| crystal | symmetry | case | theory | result |
|---|---|---|---|---|
| Zn3Ag8Ge4PbS16 | Ama2 | temperature: 300 | ML-DFT-r2SCAN | isotope-pure κph at T = 300 K, averaged over directions (BTE, r2SCAN) 0.35 W/mK |
| HgISeTl | #160 | temperature: 300 | ML-r²SCAN+rVV10 | isotope-pure κph at T = 300 K, averaged over directions (BTE, r2SCAN) 0.320 W/mK |
| NiO6PtTe | #102 | 300 K | ML-r²SCAN+U | lattice thermal conductivity without isotope scattering 27.5 W/mK |
| Cr2Dy3O12Y3 | #230 | 300 K | ML-r²SCAN+U | lattice thermal conductivity without isotope scattering 3.3 W/mK |
| gallium sesquisulfide (Ga2S3) | #9 | - | ML-DFT-r2SCAN | isotope-pure κph at T = 300 K, averaged over directions (BTE, r2SCAN) 8.4 W/mK |
| AsK2Na | #194 | - | ML-r²SCAN+rVV10 | isotope-pure κph at T = 300 K, averaged over directions (BTE, r2SCAN) 1.16 W/mK |
| Co2F3Gd3O6 | #15 | 300 K | ML-DFT-r2SCAN | lattice thermal conductivity without isotope scattering 2.47 W/mK |
| As5Ca2Ge2LiSr | #8 | 300 K | ML-DFT-r2SCAN | lattice thermal conductivity without isotope scattering 1.47 W/mK |
| Ba2Ga2Fe6AgO14 | R-3 | at 300 K | ML-r²SCAN+U | lattice thermal conductivity without isotope scattering 2.93 W/mK |
| B2F2MgO3 | #4 | 300 K | ML-DFT-r2SCAN | lattice thermal conductivity without isotope scattering 7.0 W/mK |
| AlCu16Ga15S16Te16 | #1 | temperature: 300 | ML-r²SCAN+rVV10 | isotope-pure κph at T = 300 K, averaged over directions (BTE, r2SCAN) 5.5 W/mK |
| Li6Mg3S4Sn3Te8 | #1 | 300 K | ML-DFT-r2SCAN | lattice thermal conductivity without isotope scattering 2.65 W/mK |
| Ag2AlBSe4 | #82 | 300 K | ML-DFT-r2SCAN | lattice thermal conductivity without isotope scattering 0.69 W/mK |
| Hg2MgO6Se | #14 | 300 K | ML-r²SCAN+U | lattice thermal conductivity without isotope scattering 2.83 W/mK |
| CdInSbTe | #160 | temperature: 300 | ML-r²SCAN+rVV10 | isotope-pure κph at T = 300 K, averaged over directions (BTE, r2SCAN) 5.9 W/mK |
| MgSSeZn | #160 | temperature: 300 | ML-r²SCAN+rVV10 | isotope-pure κph at T = 300 K, averaged over directions (BTE, r2SCAN) 17.9 W/mK |
| Cd2OS | #8 | 300 K | ML-DFT-r2SCAN | lattice thermal conductivity without isotope scattering 4.2 W/mK |
| Al2GeNa2O6 | #12 | temperature: 300 | ML-DFT-r2SCAN | isotope-pure κph at T = 300 K, averaged over directions (BTE, r2SCAN) 13.3 W/mK |
| K2SbTe3Tl | #198 | - | ML-DFT-r2SCAN | isotope-pure κph at T = 300 K, averaged over directions (BTE, r2SCAN) 0.242 W/mK |
| BO9Sm3W | #173 | 300 K | ML-DFT-r2SCAN | lattice thermal conductivity without isotope scattering 2.80 W/mK |
| Na3SbTe3 | #161 | temperature: 300 | ML-DFT-r2SCAN | isotope-pure κph at T = 300 K, averaged over directions (BTE, r2SCAN) 0.38 W/mK |
| Be3Ni(CO3)(PO4) | C2 | at 300 K | ML-r²SCAN+U | lattice thermal conductivity without isotope scattering 14.4 W/mK |
| Al3N5Ra3 | #15 | - | ML-DFT-r2SCAN | isotope-pure κph at T = 300 K, averaged over directions (BTE, r2SCAN) 2.06 W/mK |
| Pb2Sr(LaO3)2 | C2/m | at 300 K | ML-DFT-r2SCAN | lattice thermal conductivity without isotope scattering 2.20 W/mK |